In place of calculations or measurements, all entries below give a machine-learned model's estimate of what the named method would yield. Some random noise has been added.

The ML-HSE06 hybrid DFT prediction for the binding energy (positive if they attract) (between neutral defects) of the complex formed by a gold interstitial defect and a hafnium interstitial defect in A-lanthanum sesquioxide is 3.79 eV.
The entry for 1L-WSe2 with an extra lithium atom on the monolayer sitting right next to sulfur on the Se sublattice records the ML-HSE06 hybrid DFT pair stabilization energy (energy saved by combining two neutral defects into a neutral complex) as 0.7 eV.
ML-HSE06 hybrid DFT puts the pairing energy (neutral defects, positive if bound) for a hafnium vacancy next to calcium replacing hafnium in HfZrO4 (Pc, alloy in an ordered configuration) at about 0.1 eV.
Applied to the (B<sub>i</sub> + Va<sub>Ca</sub>) complex in fluorite calcium fluoride, ML-HSE06 hybrid DFT gives the E<sub>bind</sub> for neutral defects (energy cost of separating the pair) as about 12.3 eV.
Our ML-HSE06 hybrid DFT estimate of the E_bind for neutral defects (positive means attraction) for zinc incorporated on the scandium sublattice adjacent to the ruthenium interstitial (Zn_Sc–Ru_i) in cubic Sc2O3 is 4.62 eV.
The pairing energy (isolated neutral defects minus neutral pair, positive if bound) obtained with ML-HSE06 hybrid DFT for a complex of the Se vacancy and a single zinc adatom at nearest-neighbour separation in 1L-WSe2 is 2.6 eV.
Estimated E$_b$ for neutral pair from neutral constituents (isolated defects minus complex) for the In$_{Hf}$–Mo$_{Hf}$ center in m-hafnium oxide (ML-HSE06 hybrid DFT): 1.7 eV.
With exchange and correlation described by ML-HSE06 hybrid DFT, the neutral complex binding energy for the hydrogen adatom and a single antimony atom replacing S side by side in 1L-MoS2 is 1.49 eV.
The pairing energy for neutral defects (positive if bound) obtained with ML-HSE06 hybrid DFT for the V_O–Cr_i complex in B1 MgO is 3.5 eV.
System: a Br–Li defect pair (Br_Se–Li_Zn) in zincblende ZnSe; functional: ML-HSE06 hybrid DFT; complex binding energy (neutral pair from neutral constituents, positive means attraction): 2.85 eV.
Method: ML-HSE06 hybrid DFT; property: binding energy (positive if they attract) (between neutral defects); structure: an interstitial nickel atom complexed with a missing silicon atom (Ni_i–v_Si) in hafnon (hafnium silicate); value: 9.4 eV.
Evaluating the Eb for neutral pair from neutral constituents (positive if bound) for Zn_Ti-Ti_i in rutile titanium dioxide (P42/mnm) with ML-HSE06 hybrid DFT gives 4.34 eV.
For the V_As-Fe_Ga associate in CuAu-type In0.5Ga0.5As (modeled as an ordered alloy), the ML-HSE06 hybrid DFT pair binding energy for neutral pair from neutral constituents (positive = bound) is about 0.27 eV.
ML-HSE06 hybrid DFT puts the Eb (neutral defects, positive means attraction) for the Li_{i}–Be_{La} pair in rhombohedral lanthanum aluminate (R-3c) at 5.7 eV.
ML-HSE06 hybrid DFT predicts the complex binding energy (neutral defects, > 0 is attractive) for a pair made of an interstitial Co atom and an interstitial Li atom in zinc-blende silicon carbide to be 1.0 eV.
With exchange and correlation described by ML-HSE06 hybrid DFT, the binding energy (positive if they attract) (between neutral defects) for Al on Ga's site next to Li on Ga's site in zinc-blende GaP (F-43m) is 0.52 eV.
We consider the C_O–W_Al center in corundum (aluminium oxide), for which the ML-HSE06 hybrid DFT binding energy (positive if they attract) (between neutral defects) is 3.8 eV.
Our ML-HSE06 hybrid DFT estimate of the binding energy of the complex (energy cost of separating the pair) for neutral defects for a vacancy of S next to interstitial S in 2H-MoS2 (P63/mmc) is 5.0 eV.
